Machine-learning estimates, not calculations

1. silicon, Li(i)–Cr(i): estimated HSE06 Eb (EF at the VBM, positive if bound) -0.17 eV
2. monoclinic hafnium oxide [P21/c, monoclinic], Li(i)–F(i): estimated HSE06 (remark: shallow levels aren't counted) (1+/0) charge transition level above the VBM 1.04 eV
3. cadmium telluride, migration of the Sn interstitial, 2+ charge state: ML-estimated HSE06 migration barrier 0.98 eV
4. GaInAs2 [P-4m2, tetragonal], migration of the Fe interstitial, ordered zinc-blende, neutral charge state: ML-estimated r2SCAN migration barrier 0.31 eV